A fitted model's guesses for known or invented materials (not calculations)

Calculations on TeMgMn₃O₈ in Cm with ML-r2SCAN+U yield a minimum lattice thermal conductivity κ_min of 1.4 W/m·K.